1. Ba2CoIr (R3m): ML-r2SCAN+rVV10 incompressibility 24.5 GPa
2. cubic F12InNa3Zn4 (Im-3): ML-r2SCAN+rVV10 incompressibility 92 GPa
3. Ti2NbHgB4 (P-6m2): ML-PBEsol incompressibility 201 GPa
4. monoclinic CaLa3Pd4Sr8 (C2/m): ML-r2SCAN incompressibility 18.8 GPa
5. cubic AgCo5Te8 (F-43m): ML-r2SCAN incompressibility 75 GPa
6. rhombohedral Hf6P9Rb2 (R-3): ML-r2SCAN incompressibility 49.7 GPa
7. tetragonal AlGa4Rh2Zn4Zr (P4/mmm): ML-r2SCAN incompressibility 124 GPa
8. monoclinic F8GaNa3O11Se6 (P2_1/c): ML-r2SCAN incompressibility 24.4 GPa